At the ML-r2SCAN+rVV10 level, the (101̄2) face of Er₂SiAs₂ in P6₃/mmc, No. 194 shows a surface energy γ of 1.15 J/m².